Machine-learning estimates, not calculations

At the ML-predicted hybrid DFT (HSE06) level, Li on Ga's site next to Na on Ga's site in β-Ga2O3 (space group C2/m) shows a binding energy of the complex (neutral pair from neutral constituents, positive if bound) of 2.17 eV.
At the ML-estimated hybrid DFT (HSE06) level, Be on Al's site next to Be on Al's site in alpha-Al2O3 (space group R-3c) shows a binding energy of the complex (Be_Al′ + Be_Al^{×} -> (Be_Al–Be_Al)′, positive if bound) of 0.37 eV.
According to estimated hybrid DFT (HSE06), a defect pair of an yttrium substitutional on aluminum and a nickel interstitial defect (Y_Al–Ni_i) in wurtzite AlN has a binding energy of the complex (neutral pair from neutral constituents, positive if bound) of 0.28 eV.
At the surrogate hybrid DFT (HSE06) level, a defect pair of a fluorine substitutional on nitrogen and a potassium interstitial defect (F_N–K_i) in wurtzite GaN shows a binding energy of the complex (E_F at the CBM, positive if bound) of 0.47 eV.
According to ML-hybrid DFT (HSE06), a defect pair of a boron substitutional on scandium and a nitrogen interstitial defect (B_Sc–N_i) in cubic Sc2O3 (space group Ia-3) has a binding energy of the complex (B_Sc^{×} + N_i′′ -> (B_Sc–N_i)′′, positive if bound) of 1.51 eV.
According to estimated hybrid DFT (HSE06), a defect pair of a single vacancy and a cobalt interstitial defect (V_Si–Co_i) in Si-I has a binding energy of the complex (neutral pair from neutral constituents, positive if bound) of 2.11 eV.
At the surrogate hybrid DFT (HSE06) level, a defect pair of a silver substitutional on molybdenum and a rhenium substitutional on molybdenum (AgMo–ReMo) in 2H-MoS2 shows a binding energy of the complex (E_F at midgap, positive if bound) of 0.87 eV.
According to estimated hybrid DFT (HSE06), a defect pair of a manganese substitutional on indium and a chlorine interstitial defect (Mn_In–Cl_i) in CuAu-type GaInAs2 (an ordered alloy) has a binding energy of the complex (Mn_In′ + Cl_i^{×} -> (Mn_In–Cl_i)′, positive if bound) of 0.79 eV.
According to ML-hybrid DFT (HSE06), a defect pair of a gallium substitutional on indium and a silicon substitutional on oxygen (GaIn–SiO) in c-In2O3 has a binding energy of the complex (Ga_In^{×} + Si_O^{••••} -> (Ga_In–Si_O)^{••••}, positive if bound) of 1.33 eV.
At the ML-estimated hybrid DFT (HSE06) level, a defect pair of a nitrogen substitutional on carbon and a tellurium substitutional on carbon (NC–TeC) in 3C-SiC (space group F-43m) shows a binding energy of the complex (neutral pair from neutral constituents, positive if bound) of 0.01 eV.
According to ML-predicted hybrid DFT (HSE06), a defect pair of an yttrium substitutional on zirconium and a zirconium self-interstitial (Y_Zr–Zr_i) in monoclinic ZrHfO4 (space group Pc) (an ordered alloy) has a binding energy of the complex (Y_Zr′ + Zr_i^{••} -> (Y_Zr–Zr_i)^{•}, positive if bound) of 0.57 eV.
At the ML-estimated hybrid DFT (HSE06) level, a defect pair of a tin substitutional on gallium and a lithium interstitial defect (Sn_Ga–Li_i) in zinc blende GaP shows a binding energy of the complex (E_F at the VBM, positive if bound) of -0.36 eV.
According to estimated hybrid DFT (HSE06), a defect pair of a sulfur substitutional on oxygen and a sulfur substitutional on oxygen (SO–SO) in tetragonal HfSiO4 (space group I41/amd) has a binding energy of the complex (neutral pair from neutral constituents, positive if bound) of 0.31 eV.
According to ML-predicted hybrid DFT (HSE06), a defect pair of a boron substitutional on germanium and a calcium substitutional on silicon (BGe–CaSi) in zinc blende SiGe (an ordered alloy) has a binding energy of the complex (neutral pair from neutral constituents, positive if bound) of 0.82 eV.
At the estimated hybrid DFT (HSE06) level, a defect pair of a carbon substitutional on boron and an iron substitutional on boron (CB–FeB) in c-BN shows a binding energy of the complex (C_B′ + Fe_B′ -> (C_B–Fe_B)′′, positive if bound) of 0.9 eV.
At the estimated hybrid DFT (HSE06) level, a defect pair of an arsenic substitutional on indium and a carbon substitutional on phosphorus (AsIn–CP) in ZB InP shows a binding energy of the complex (As_In^{•} + C_P′ -> (As_In–C_P)^{×}, positive if bound) of 0.58 eV.
According to ML-predicted hybrid DFT (HSE06), a vacancy of O next to interstitial Na in cubic Y2O3 (space group Ia-3) has a binding energy of the complex (V_O^{×} + Na_i^{•} -> (V_O–Na_i)^{•}, positive if bound) of 0.47 eV.
According to ML-hybrid DFT (HSE06), a defect pair of a magnesium substitutional on zirconium and a beryllium interstitial defect (Mg_Zr–Be_i) in baddeleyite (ZrO2) has a binding energy of the complex (E_F at the CBM, positive if bound) of 0.32 eV.
At the estimated hybrid DFT (HSE06) level, a defect pair of a lanthanum substitutional on silicon and a titanium substitutional on silicon (LaSi–TiSi) in sinoite (Si2N2O) shows a binding energy of the complex (La_Si′ + Ti_Si′′ -> (La_Si–Ti_Si)′′′, positive if bound) of -0.76 eV.
At the ML-predicted hybrid DFT (HSE06) level, a defect pair of a nitrogen vacancy and a lithium interstitial defect (V_N–Li_i) in β-Si3N4 (space group P63/m) shows a binding energy of the complex (E_F at the CBM, positive if bound) of 1.71 eV.
According to ML-hybrid DFT (HSE06), a defect pair of a silver substitutional on hafnium and an yttrium substitutional on hafnium (AgHf–YHf) in o-HfO2 (space group Pca21) has a binding energy of the complex (Ag_Hf^{•} + Y_Hf^{•} -> (Ag_Hf–Y_Hf)^{••}, positive if bound) of 0.6 eV.
At the surrogate hybrid DFT (HSE06) level, a defect pair of an antimony substitutional on gallium and a hydrogen interstitial defect (Sb_Ga–H_i) in zinc blende GaAs (space group F-43m) shows a binding energy of the complex (Sb_Ga^{••} + H_i^{•} -> (Sb_Ga–H_i)^{•••}, positive if bound) of -0.64 eV.
According to estimated hybrid DFT (HSE06), B on Cu's site next to a vacancy of Cu in Cu2O (space group Pn-3m) has a binding energy of the complex (B_Cu^{••} + V_Cu′ -> (B_Cu–V_Cu)^{•}, positive if bound) of 1.64 eV.
According to estimated hybrid DFT (HSE06), a vacancy of Ge next to interstitial C in diamond-cubic Ge (space group Fd-3m) has a binding energy of the complex (E_F at the VBM, positive if bound) of 2.62 eV.
At the ML-predicted hybrid DFT (HSE06) level, a defect pair of a tantalum substitutional on tungsten and a tellurium substitutional on sulfur (TaW–TeS) in 2H-WS2 (space group P63/mmc) shows a binding energy of the complex (neutral pair from neutral constituents, positive if bound) of -0.05 eV.
According to estimated hybrid DFT (HSE06), Ti on Ge's site next to W on Ge's site in alpha-quartz GeO2 (space group P3121) has a binding energy of the complex (Ti_Ge^{×} + W_Ge^{••} -> (Ti_Ge–W_Ge)^{••}, positive if bound) of 0.26 eV.
At the estimated hybrid DFT (HSE06) level, interstitial Cu next to interstitial Na in hexagonal La2O3 (space group P-3m1) shows a binding energy of the complex (Cu_i′ + Na_i^{•} -> (Cu_i–Na_i)^{×}, positive if bound) of 0.46 eV.
At the surrogate hybrid DFT (HSE06) level, a defect pair of a germanium substitutional on indium and a gallium vacancy (GeIn–VGa) in monoclinic ZnGaInO4 (space group P2/m) (an ordered alloy) shows a binding energy of the complex (Ge_In^{•} + V_Ga′′′ -> (Ge_In–V_Ga)′′, positive if bound) of 1.07 eV.
According to ML-predicted hybrid DFT (HSE06), a defect pair of an iodine substitutional on oxygen and a potassium interstitial defect (I_O–K_i) in quartz (SiO2) (space group P3221) has a binding energy of the complex (I_O^{•} + K_i^{•} -> (I_O–K_i)^{••}, positive if bound) of -0.82 eV.